Surrogate-model predictions

Task: estimate the ML-estimated r²SCAN+rVV10 result for a Zr₂InN(0001)/ScCl₃(0001) junction (remark: this method failed a lab check: work of separation).
Answer: work of separation 0.44 J/m²

Q: What does ML-estimated r²SCAN+rVV10 give for an YbIn(111)/ZrCl₂(0001) junction (remark: this method failed a lab check: work of separation)?
A: The work of separation is 0.42 J/m².

Q: What does ML-estimated r²SCAN+rVV10 give for a Sc₅Ge₃(10-11)/tetragonal BaTiO₃(210) junction (remark: this method failed a lab check: work of separation)?
A: The work of separation is 2.21 J/m².

Task: estimate the ML-estimated r²SCAN+rVV10 result for a Ge₂ON₂(110)/MgNb₂O₆(100) junction.
Answer: work of separation 1.71 J/m²

Q: What does ML-estimated r²SCAN+rVV10 give for P42/nmc HfO2(101) on 4H SiC(0001)A?
A: The work of separation is 2.36 J/m².

Q: What does ML-estimated r²SCAN+rVV10 give for a B₆P(0001)/B₆As(0001) junction?
A: The work of separation is 5.75 J/m².

Task: estimate the ML-estimated r²SCAN+rVV10 result for I4/mcm Ta2Ni(110) on I41md NbAs(001).
Answer: work of separation 4.94 J/m²

Q: What does ML-estimated r²SCAN+rVV10 give for a V₅Si₃(100)/MoP(10-10) junction?
A: The work of separation is 4.52 J/m².

Task: estimate the ML-estimated r²SCAN+rVV10 result for a ZrAl₃(001)/KBrO₃(11-20) junction (remark: this method failed a lab check: work of separation).
Answer: work of separation 5.92 J/m²

Task: estimate the ML-estimated r²SCAN+rVV10 result for an Ag₃Sn(100)/Re(0001) junction.
Answer: work of separation 2.9 J/m²

Q: What does ML-estimated r²SCAN+rVV10 give for Cmce Ga(100) on Fm-3m Cu(111)?
A: The work of separation is 2.53 J/m².

Task: estimate the ML-estimated r²SCAN+rVV10 result for a SrNb₂O₆(010)/GaSb(110) junction.
Answer: work of separation 0.44 J/m²